Machine-learning estimates, not calculations

crystal & space group & case & functional & result \\
\hline
alpha-quartz GeO2 & P3121 & Hf on Ge's site next to Sr on Ge's site & ML-predicted HSE06 & complex binding energy with E_F at the host's own trapped hole's level -0.24 eV \\
monoclinic HfO2 & - & nearest-neighbor pair of a Ta_Hf substitution and a boron atom occupying a hafnium site & ML-estimated HSE06 & binding energy of the complex formed via B_Hf(0) + Ta_Hf(+1) → B_Hf–Ta_Hf(+1) 0.3 eV \\
4H-SiC & - & Mg-on-Si substitution with a single Sb atom replacing C as its nearest neighbour & estimated HSE06 & binding energy (positive if they attract) (Mg_Si(+1) + Sb_C(+1) → Mg_Si–Sb_C(+2)) 1.75 eV \\
zircon-type ZrSiO4 & - & first-neighbour pair formed by Sn at a site normally held by Si and the Fe_Si substitutional defect & ML-estimated HSE06 & charge-neutral pair binding energy 0.14 eV \\
wurtzite GaN & P63mc & nearest-neighbor pair of a V_N vacancy and I on the N site & surrogate HSE06 & fixed-charge binding energy (q = +3) -0.08 eV \\
α-quartz SiO2 & - & V_O-Cu_i complex & ML-estimated HSE06 & binding energy evaluated at mid-gap 0.85 eV \\
α-Al2O3 & R-3c & Ge-on-Al substitution and the Mn interstitial side by side & ML-HSE06 & pair binding energy at total charge +3 -0.81 eV \\
bixbyite In2O3 & - & nearest-neighbour pair of a single Te atom replacing O and the V_In defect & ML-estimated HSE06 & complex binding energy for total charge -1 3.8 eV \\
rutile TiO2 & P42/mnm & C on O's site next to interstitial F & ML-estimated HSE06 & complex binding energy, C_O(+4) + F_i(-1) → C_O–F_i(+3) 0.88 eV \\
wurtzite ZnO & - & C atom occupying an O site paired with N in place of one O atom & ML-estimated HSE06 & pair binding energy at total charge -1 0.46 eV \\
monoclinic ZrO2 & P21/c & Ti_Zr-N_i complex & surrogate HSE06 & complex binding energy, Ti_Zr(0) + N_i(+2) → Ti_Zr–N_i(+2) 0.47 eV \\
β-Si3N4 & - & Sc on Si's site next to Y on Si's site & estimated HSE06 & binding energy at E_F = the conduction band's bottom -0.65 eV \\